Estimated by a model fitted to DFT

Task: estimate the ML-estimated r²SCAN+rVV10 result for a TiGe2(111) (Fddd)/TiRu(100) (Pm-3m) stack.
Answer: W_sep 4.2 J m⁻²

Task: estimate the ML-estimated r²SCAN+rVV10 result for a Co(10-10) (P63/mmc)/Mg(10-11) (P63/mmc) stack.
Answer: W_sep 2.7 J m⁻²

Task: estimate the ML-estimated r²SCAN+rVV10 result for Fm-3m SnF3(100) on Cmcm CaPtO3(011).
Answer: W_sep 1.2 J m⁻²

Q: What does ML-estimated r²SCAN+rVV10 give for a ZrN(100) (Fm-3m)/SrZrO3(110) (Pm-3m) stack (remark: this method failed a lab check: work of separation)?
A: The W_sep is 1.5 J m⁻².

Q: What does ML-estimated r²SCAN+rVV10 give for a Sn(100) (I41/amd)/Fe2B(101) (I4/mcm) stack?
A: The W_sep is 2.5 J m⁻².

Q: What does ML-estimated r²SCAN+rVV10 give for a LaMg3(110) (Fm-3m)/AlNbO4(110) (C2/m) stack (remark: this method failed a lab check: work of separation)?
A: The W_sep is 1.6 J m⁻².

Task: estimate the ML-estimated r²SCAN+rVV10 result for I4/mmm Ba2ZrO4(001) on F-43m VFeSb(100).
Answer: W_sep 1.5 J m⁻²

Task: estimate the ML-estimated r²SCAN+rVV10 result for a NiAs(10-11) (P63/mmc)/LaPb3(111) (Pm-3m) stack.
Answer: W_sep 1.8 J m⁻²

Task: estimate the ML-estimated r²SCAN+rVV10 result for Fm-3m TmN(100) on P42/mnm MgH2(110).
Answer: W_sep 0.7 J m⁻²

Task: estimate the ML-estimated r²SCAN+rVV10 result for Pna21 BiInO3(010) on P4/nmm LaOF(001).
Answer: W_sep 1.3 J m⁻²

Q: What does ML-estimated r²SCAN+rVV10 give for a BaSe(100) (Fm-3m)/AgI(110) (F-43m) stack?
A: The W_sep is 0.4 J m⁻².

Task: estimate the ML-estimated r²SCAN+rVV10 result for a CrO2(100) (P42/mnm)/MoP(10-11) (P-6m2) stack.
Answer: W_sep 2.5 J m⁻²

Task: estimate the ML-estimated r²SCAN+rVV10 result for a TiIr3(110) (Pm-3m)/Li(110) (Im-3m) stack.
Answer: W_sep 3.2 J m⁻²

Q: What does ML-estimated r²SCAN+rVV10 give for a TaO2(100) (P42/mnm)/MgAl2O4(111) (Fd-3m) stack (remark: this method failed a lab check: work of separation)?
A: The W_sep is 1.3 J m⁻².

Task: estimate the ML-estimated r²SCAN+rVV10 result for a Ti2O(01-11) (P-3m1)/ZrTe(10-11) (P-6m2) stack.
Answer: W_sep 2.3 J m⁻²

Q: What does ML-estimated r²SCAN+rVV10 give for a Rh(111)/cubic perovskite-structured SrVO3(110) stack (remark: this method has passed no lab check, and failed one on pairs that react)?
A: The W_sep is 1.4 J m⁻².

Q: What does ML-estimated r²SCAN+rVV10 give for Fm-3m CdO(100) on Pna21 CdP2(100)?
A: The W_sep is 0.8 J m⁻².

Task: estimate the ML-estimated r²SCAN+rVV10 result for a Ta4N5(001) (I4/m)/NbTe4(100) (P4/mcc) stack.
Answer: W_sep 1.2 J m⁻²

Q: What does ML-estimated r²SCAN+rVV10 give for a SrRuO3(100) (Pnma)/GaN(11-20) (P63mc) stack (remark: this method failed a lab check: work of separation)?
A: The W_sep is 1.2 J m⁻².

Task: estimate the ML-estimated r²SCAN+rVV10 result for P4/nmm PrOI(001) on Fm-3m Rb2Te(110).
Answer: W_sep 0.2 J m⁻²

Q: What does ML-estimated r²SCAN+rVV10 give for a MgCu2(111) (Fd-3m)/InF3(0001) (R-3c) stack (remark: this method failed a lab check: work of separation)?
A: The W_sep is 2.3 J m⁻².

Task: estimate the ML-estimated r²SCAN+rVV10 result for Im-3m V(100) on Cmcm Hf3AlN(001).
Answer: W_sep 3.7 J m⁻²

Task: estimate the ML-estimated r²SCAN+rVV10 result for Pm-3m HoRh(110) on R-3m Sb(0001).
Answer: W_sep 1.7 J m⁻²

Q: What does ML-estimated r²SCAN+rVV10 give for a Ca(111)/BaO-terminated cubic perovskite-structured BaZrO3(001) stack (remark: this method failed a lab check: a work of adhesion's change between two substrates)?
A: The W_sep is 0.9 J m⁻².